Predictions of a model fitted to DFT for possibly hypothetical materials (not simulated directly).

ML-r2SCAN run on Nd4KSi4N7O7 in No. 63 finished: mean electron mass = 1.42 electron masses
ML-r2SCAN+rVV10 run on Lu2SbAsO6 in No. 8 finished: mean electron mass = 0.93 electron masses
ML-r2SCAN run on scheelite-type sodium dysprosium tungstate in No. 82 finished: mean electron mass = 2.44 electron masses
ML-r2SCAN run on BaTe3O8 in Cccm finished: mean electron mass = 0.98 electron masses
ML-r2SCAN run on PtCoSr3O6 in No. 15 finished: mean electron mass = 7.9 electron masses
ML-r2SCAN+U run on SnCoF4 in No. 5 finished: mean electron mass = 1.47 electron masses
ML-r2SCAN+rVV10 run on RhBiAl2Se4O14 in No. 12 finished: mean electron mass = 1.63 electron masses
ML-r2SCAN run on CdBeSi2As4 in No. 82 finished: mean electron mass = 0.38 electron masses
ML-r2SCAN+rVV10 run on C7H7BrO3 in P-1 finished: mean electron mass = 5.5 electron masses
ML-r2SCAN run on MnScNaS4 in No. 74 finished: mean electron mass = 0.70 electron masses
ML-r2SCAN+rVV10 run on Ca2MgAs2 in Cmc21 finished: mean electron mass = 0.41 electron masses
ML-r2SCAN+U run on MnTi4(PO4)6 in R-3 finished: mean electron mass = 28 electron masses
ML-r2SCAN run on Na3U2PaS2O15 in Pbcm finished: mean electron mass = 20.6 electron masses
ML-HSE06 + SOC run on Ac2Te3 in No. 166 finished: mean electron mass = 0.55 electron masses
ML-r2SCAN run on Ga4ZrMg2SiN8 in No. 121 finished: mean electron mass = 0.32 electron masses
ML-r2SCAN+rVV10 run on YScNa2Te4 in No. 10 finished: mean electron mass = 0.60 electron masses
ML-r2SCAN+rVV10 run on ZnCsSb in No. 156 finished: mean electron mass = 0.247 electron masses
ML-r2SCAN+rVV10 run on RhCdCsBr6 in No. 149 finished: mean electron mass = 6.5 electron masses
ML-r2SCAN run on KNaLa2V2O8 in P4/nmm finished: mean electron mass = 3.8 electron masses
ML-r2SCAN+U+rVV10 run on TlCe3La2Br16 in No. 11 finished: mean electron mass = 48 electron masses
ML-r2SCAN+rVV10 run on C17H23Cl2N3O2Zn in P1 finished: mean electron mass = 8.8 electron masses
ML-r2SCAN run on RbC3 in I4/mcm finished: mean electron mass = 0.86 electron masses
ML-r2SCAN+rVV10 run on HgBe2S3 in Fdd2 finished: mean electron mass = 0.35 electron masses
ML-r2SCAN+U run on copper tungstate in No. 156 finished: mean electron mass = 7.7 electron masses